formula	symmetry	system	theory	solution energy relative to the elemental solute [eV]
A15 Ta	-	Ti in dilute solid solution	ML-r2SCAN meta-GGA	0.12
hexagonal Ru	#194	Pt in dilute solid solution	ML-r2SCAN meta-GGA	0.10
cubic Mn	#213	Bi in dilute solid solution	ML-r2SCAN meta-GGA	0.86
gamma-Ni	-	Sn in dilute solid solution	ML-r2SCAN meta-GGA	0.05
W	Im-3m	dilute Cr solute	ML-r2SCAN meta-GGA	0.36
C	P63/mmc	dilute N solute on C's site	ML-r2SCAN+rVV10	1.02